Machine-learning estimates, not calculations

1. polar orthorhombic HfO2, Sr on Hf's site next to interstitial Cu: surrogate HSE06 Fermi-level-dependent binding energy at mid-gap 0.62 eV
2. α-Al2O3, single As atom replacing Al and Sn on the Al sublattice side by side: surrogate HSE06 binding energy (positive if they attract) (As_Al(0) + Sn_Al(-1) → As_Al–Sn_Al(-1)) 1 eV
3. wurtzite AlN, nearest-neighbour configuration of Y substituting for Al and C occupying one Al site: ML-estimated HSE06 binding energy of the complex formed via C_Al(0) + Y_Al(0) → C_Al–Y_Al(0) 0.87 eV
4. monoclinic ZrO2 (P21/c), complex of the O_i defect and Ga at a site normally held by Zr at nearest-neighbour separation: ML-predicted HSE06 energy lowering upon pairing, Ga_Zr(-1) + O_i(-2) → Ga_Zr–O_i(-3) 0.01 eV
5. beta-Ga2O3 (C2/m), Ge-on-Ga substitution next to C at a site normally held by O: ML-HSE06 charge-conserving binding energy for C_O(-2) + Ge_Ga(+1) → C_O–Ge_Ga(-1) 1.61 eV
6. cubic BN, one H atom in an interstitial position immediately neighbouring one Fe atom in an interstitial position: estimated HSE06 binding energy (positive if they attract) (Fe_i(+1) + H_i(+1) → Fe_i–H_i(+2)) -0.07 eV
7. 3C-SiC, C_Si-Zn_Si pair: ML-predicted HSE06 binding energy (attraction positive) for C_Si(0) + Zn_Si(+1) → C_Si–Zn_Si(+1) 0.37 eV
8. α-quartz SiO2 (P3221), Na substituting for Si directly beside an interstitial C atom: surrogate HSE06 binding energy when E_F lies at mid-gap 4.39 eV
9. zinc-blende GaAs, Be_Ga-In_Ga complex: ML-predicted HSE06 binding energy of the complex formed via Be_Ga(-1) + In_Ga(0) → Be_Ga–In_Ga(-1) 0.02 eV
10. wurtzite GaN (P63mc), complex of yttrium at a gallium site and a Cl_i interstitial: ML-HSE06 binding energy of the -1 complex 0.58 eV
11. wurtzite BeO (P63mc), C at a site normally held by O in the first coordination shell of the B_Be substitutional defect: ML-predicted HSE06 fixed-charge binding energy (q = +4) -0.68 eV
12. silicon, iron atom at an interstitial site next to a N_i interstitial: ML-estimated HSE06 binding energy (positive if they attract) (Fe_i(0) + N_i(0) → Fe_i–N_i(0)) 1.46 eV
13. beta-Si3N4 (P63/m), nearest-neighbor pair of O in place of one N atom and an Ag atom occupying a Si site: surrogate HSE06 complex binding energy for total charge -1 2.59 eV
14. indium gallium zinc oxide (InGaZnO<sub>4</sub>) (P2/m), complex of vanadium at an interstitial site and Zn-site Si, chemically ordered alloy: ML-hybrid DFT (HSE06) binding energy E<sub>b</sub> ((Si<sub>Zn</sub>-vanadium<sub>i</sub>)<sup>3+</sup> formed from Si<sub>Zn</sub><sup>2+</sup> + vanadium<sub>i</sub><sup>+</sup>, > 0 is attractive) -0.48 eV
15. cassiterite (SnO2), one Mo atom in place of a host Sn atom as a nearest neighbour of Cd at a site normally held by Sn: ML-estimated HSE06 binding energy (positive if they attract) (Cd_Sn(-2) + Mo_Sn(+2) → Cd_Sn–Mo_Sn(0)) 2.17 eV
16. Hf0.5Zr0.5O2 in hafnia's polar orthorhombic form, with Hf and Zr in alternate (001) planes, Ge on Zr's site next to interstitial C: estimated HSE06 association energy for Ge_Zr(0) + C_i(+2) → Ge_Zr–C_i(+2) 1.67 eV